Machine-learning estimates, not calculations

According to surrogate HSE06, Mg on Si's site next to Zn on Si's site in 4H-SiC has a binding energy of the neutral pair of 0.49 eV.

According to surrogate HSE06, an interstitial F atom directly beside substitutional Sr on the Al site in α-Al2O3 has a defect-pair binding energy for Sr_Al(+1) + F_i(0) → Sr_Al–F_i(+1) of 1.29 eV.

At the ML-predicted HSE06 level, the Cr_i-O_i complex in baddeleyite-type HfO2 shows an association energy for Cr_i(0) + O_i(-2) → Cr_i–O_i(-2) of 0.4 eV.

At the ML-predicted HSE06 level, La on Hf's site next to interstitial Co in HfZrO4 in Pc (an ordered alloy) shows a binding energy (attraction positive) for La_Hf(-1) + Co_i(+2) → La_Hf–Co_i(+1) of 0.51 eV.